Lu3NiF6 in P2_1/c by ML-r2SCAN+U -> bulk modulus 65 GPa
LaAl5CrIrPd4 in Cm by ML-r2SCAN meta-GGA -> bulk modulus 123 GPa